Estimates for ideal, clean interfaces

estimated r2SCAN+rVV10 gives CrB-type TaB(010) deposited on wurtz-stannite Cu$_2$CdSiS$_4$(110) (remark: this method failed a lab check: work of separation) a work of separation W$_{sep}$ of 2.5 J m-2.

estimated r2SCAN+rVV10 gives anti-ThCr2Si2-type Gd$_2$BiO$_2$(101) deposited on orthorhombic PdGe(011) a work of separation W$_{sep}$ of 1.1 J m-2.

estimated r2SCAN+rVV10 predicts that β-W(100) deposited on cubic RbHgF$_3$(100) (remark: this method failed a lab check: work of separation) has a work of separation W$_{sep}$ of 3.6 J m-2.

estimated r2SCAN+rVV10 predicts that cubic LaPt$_2$(100) deposited on tetragonal BaSrTi$_2$O$_6$(110) [perovskite (100)] (remark: this method failed a lab check: work of separation) has a work of separation W$_{sep}$ of 2.9 J m-2.

estimated r2SCAN+rVV10 gives Cmcm ZrTe5(010) on C2/c LaNbO4(22-1) (remark: this method failed a lab check: work of separation) a work of separation W$_{sep}$ of 0.4 J m-2.

estimated r2SCAN+rVV10 gives orthorhombic ZrSi(010) deposited on trigonal CaZn$_2$As$_2$(0001) (remark: this method failed a lab check: work of separation) a work of separation W$_{sep}$ of 1.1 J m-2.

estimated r2SCAN+rVV10 predicts that TiSi$_2$(021) [Cmcm] deposited on pyrite-type PdAs$_2$(110) has a work of separation W$_{sep}$ of 1.9 J m-2.

estimated r2SCAN+rVV10 gives cubic SrHg(100) deposited on TiSi$_2$(001) [Fddd] a work of separation W$_{sep}$ of 1.6 J m-2.

estimated r2SCAN+rVV10 gives cubic LaAlO$_3$(110) deposited on monoclinic Cu$_2$SnS$_3$(010) a work of separation W$_{sep}$ of 1.5 J m-2.

estimated r2SCAN+rVV10 predicts that P63/mmc Tc(10-11) on I4/mmm HfH2(101) has a work of separation W$_{sep}$ of 3.9 J m-2.

estimated r2SCAN+rVV10 gives B2 VTc(111) deposited on pyrite-type PdAs$_2$(111) a work of separation W$_{sep}$ of 4.2 J m-2.

estimated r2SCAN+rVV10 predicts that TaN(10$\bar{1}$1) [P$\bar{6}$m2] deposited on L21 Co$_2$FeAl(110) has a work of separation W$_{sep}$ of 4.2 J m-2.